Machine-learning estimates for possibly hypothetical materials

Formula  Symmetry  Case  Functional  Remark  Result
AgSi on a HfO2 substrate, interfacial oxygen 7 nm⁻²  -  -  ML-r2SCAN meta-GGA  a learned potential made the glass; this method failed a lab check  Φm,eff 4.3 eV
BaCaYTaO6  P21  -  ML-r2SCAN meta-GGA  -  enthalpy of formation -3.5 eV atom⁻¹
Zn3O2Se  Cc  -  ML-r2SCAN meta-GGA  -  isotopically pure average lattice thermal conductivity at 300 K (r2SCAN, BTE) 13 W/(m·K)
Cu(100)/PdSe2 monolayer contact  -  -  ML-r2SCAN+rVV10  -  Wad (unrelaxed) 2.0 J/m^2
Ta-Si-O glass (cation ratio Ta:Si = 81:19)  -  -  ML-r2SCAN+rVV10  a learned potential made the glass  tensile modulus 85 GPa
fcc Rh  -  nitrogen dissolved at low concentration  ML-r2SCAN meta-GGA  -  ΔH_sol (elemental solute reference) 1.9 eV
amorphous Co73B21Al6 oxide  -  -  ML-r2SCAN with HSE06's shift  a learned potential made the glass; this method failed a lab check  predicted Tauc bandgap Eg 3.9 eV
hafnium tin aluminum gallium oxide glass (Hf0.31Sn0.28Al0.25Ga0.16O1.795)  -  -  ML-r2SCAN+rVV10  a learned potential made the glass  tensile modulus 141 GPa
(213)-oriented Sr6Si2Ni2As2P surface  I4mm  -  ML-r2SCAN meta-GGA  -  WF 2.8 eV
CuZn(110) coating on HfGeO4(112)  -  -  ML-r2SCAN+rVV10 with HSE06 band edges  -  ΦBn 2.8 eV
LaAlO3  R-3c  Si_Al, at the defect's most favorable μ limit  ML-r2SCAN with HSE06 band edges  further charges may be stable  ΔHf (EF = E_VBM + Eg/2) -0.3 eV
YCa3(PO4)4  Pm  -  ML-HSE06 hybrid DFT  -  predicted E_gap 1.2 eV
Fe4Pt3  Immm  -  ML-DFT (PBEsol)  -  ρ(300 K) 7 micro-ohm cm
1T-TaSe2/GaS monolayer contact  -  -  ML-r2SCAN+rVV10  -  Wad (unrelaxed) 0.3 J/m^2
Ba3LaSe4  Cmmm  -  ML-r2SCAN+rVV10  -  predicted E_gap 0.0 eV
ZnxCd1−xSe (x = 0.4375)–InP heterointerface (substrate: Si0.75Ge0.25(110))  -  -  ML-HSE06+SOC  this method failed a lab check  barrier height for holes going from Zn0.4375Cd0.5625Se to InP -0.4 eV
2L-LaI(OH)2 (SG 62)  -  -  ML-r2SCAN+rVV10  this method failed a lab check  work of separation 0.57 J/m^2
Fe2Sb2O7  Fd-3m  -  ML-r2SCAN+U  -  effective mass of holes 16 mₑ
Li2Sb4O7  C2/c  -  ML-r2SCAN meta-GGA  -  electron effective mass 1.3 mₑ
PrVO4  C2/m  -  ML-r2SCAN meta-GGA  -  isotopically pure average lattice thermal conductivity at 300 K (r2SCAN, BTE) 3.2 W/(m·K)
β-(AlxGa1−x)2O3 (x = 0.625)–β-(AlxGa1−x)2O3 (x = 0.375) heterointerface (substrate: β-Al1.5In0.5O3(001))  -  -  an ML model of a dielectric-dependent hybrid+SOC  this method failed a lab check  barrier height for holes going from β-Al1.25Ga0.75O3 to β-Al0.75Ga1.25O3 -0.1 eV
AlAs0.375P0.625/Al0.6875Ga0.3125As0.6875Sb0.3125 on InP0.9375Sb0.0625(001)  -  -  ML-HSE06+SOC  this method failed a lab check  barrier height for electrons going from AlAs0.375P0.625 to Al0.6875Ga0.3125As0.6875Sb0.3125 0.6 eV
monolayer PbI2 on Pd(100)  -  -  ML-r2SCAN+rVV10 with HSE06 band edges  this method failed a lab check  ΦBn 1.0 eV
K2ZrAs2S6  P-3  -  ML-r2SCAN+rVV10  -  effective mass of holes 1.6 mₑ